Rough figures, taken from calculations and perturbed at random.

Going by approximate DFT-r2SCAN, the segregation energy (from the interior of GaSb) for sulfur substituted for antimony at the interface of InAs grown on GaSb(001) (at a coverage of 1.33 × 10¹⁴ atoms cm⁻²) should be -0.36 eV.
For B in place of Ga or In at the interface of In0.5Ga0.5As on InP(001) (1.43×10¹⁴ per cm²), the segregation energy (from the interior of InP) at the approximate DFT-HSE06 level of theory is about -0.12 eV.
For a system consisting of Mo0.25W0.75Te2 on ZrS2 (remark: unreliable, as it has next to no gap), the approximate r2SCAN+rVV10 with HSE06 band edges electron barrier from the lower sheet into the upper is about 1.09 eV.
Approximate DFT-r2SCAN migration barrier (in all three dimensions) for diffusion of the Te_{As}-V_{As} complex in zinc-blende aluminum arsenide (q=0): 1.96 eV.
As for Al0.875Ga0.125As0.0625Sb0.9375/Hg0.0625Zn0.9375Te on GaSb(110) (remark: this method failed a lab check: barrier for electrons), the electron barrier from the first layer into the second with approximate HSE06 + SOC comes out at 0.00 eV.
The predicted segregation energy per defect for a Σ3(111) grain boundary in Mo with C in hole 1, in a 2-fold cell, using approximate LDA (VASP, on a learned potential's structure, grain ang: 14, mesh ang: 30, relaxed ang: 9), is -2.5 eV.
For In2Se3-tet on Mo0.25W0.75Te2 (remark: this method failed a lab check: barrier for holes), the hole barrier from the lower sheet into the upper at the approximate r2SCAN+rVV10 with HSE06 band edges level of theory is 0.4 eV.
Approximate DFT-HSE06 predicts the binding energy (positive if they attract) (between neutral defects) for Ag on Cd's site next to Ga on Cd's site in zinc-blende CdTe (F-43m) to be 2.11 eV.
Applied to a Σ13(134) grain boundary in Cu with its tight atom taken out, approximate DFT-r2SCAN gives the segregation energy per defect as about -0.7 eV.
Method: approximate r2SCAN with HSE06 band edges; property: hole barrier; structure: Pt on CdTe(001) (remark: this method failed a lab check: a barrier's change between two contacts on one III–V crystal; this method failed a lab check: a barrier's change between two nitrides or other such compounds on Si or Ge); value: 0.15 eV.
Note that the approximate r2SCAN+rVV10 with HSE06 band edges valence offset (film less substrate) for P4/nmm LaCuOSe(101) on P63mc GaN(10-10) is 2.01 eV.
Density functional theory with approximate DFT-HSE06 puts the binding energy (positive if they attract) (Ga_Al(0) + Ti_Al(-1) → Ga_Al–Ti_Al(-1)) for the Ti_{Al}–Ga_{Al} center in alpha-aluminum oxide at about 0.01 eV.
With approximate DFT-HSE06, the binding energy (positive if they attract) (between neutral defects) for the Cl_{Te}–Ag_{Cd} center in zinc-blende cadmium telluride is about 1.37 eV.
The value we adopt for the approximate DFT-HSE06 migration barrier (in all three dimensions) of interstitial ruthenium (Ru_{i}) diffusion in zinc-blende indium phosphide (q=+1, unpaired electrons: 3) (remark: The search reached its limit of time before it had tried every likely hop, so a lower path is likelier than usual) is about 1.21 eV.
Note on La on Hf's site next to interstitial H in HfSiO4 (I41/amd): transition level above valence band (0/-2) with approximate PBE0 is 5.54 eV.
As for Sr on Hf's site next to a vacancy of O in HfO2 (Pca21), the metastable transition level above valence band (-3/-4) with approximate DFT-r2SCAN comes out at about 4.7 eV.
